Estimates for ideal, clean interfaces

formula	method	remark	result
Fm-3m Mg2Si (110) on Pnma Sb2S3 (100)	estimated r2SCAN+rVV10	-	interface separation energy 0.87 J/m²
P42/mnm IrO2 (110) on Fm-3m Rb2SnCl6 (100)	estimated r2SCAN+rVV10	this method failed a lab check: work of separation	interface separation energy 0.61 J/m²
P-6m2 InSe (0001) on Fm-3m Rb2TeCl6 (111)	estimated r2SCAN+rVV10	-	interface separation energy 0.2 J/m²
P63/mmc PtSn (10-11) on Pnma ThSe2 (100)	estimated r2SCAN+rVV10	this method failed a lab check: work of separation	interface separation energy 1.16 J/m²
Pm-3m Ni3Ge (111) on P-3m1 MgAl2C2 (0001)	estimated r2SCAN+rVV10	this method failed a lab check: work of separation	interface separation energy 2.4 J/m²
O-terminated PtCoO2 (0001) with an Ir (001) overlayer	estimated r2SCAN+rVV10	this method has passed no lab check, and failed one on pairs that react	work of interfacial separation per unit area 2.85 J/m²
Li(110) on BaO(001) (rock salt structure)	estimated r2SCAN+rVV10	this method failed a lab check: a work of adhesion's change between two substrates	work of interfacial separation per unit area 0.81 J/m²
I4/mmm Ba2ZrO4 (001) on Ibam Na3AgO2 (110)	estimated r2SCAN+rVV10	-	interface separation energy 0.84 J/m²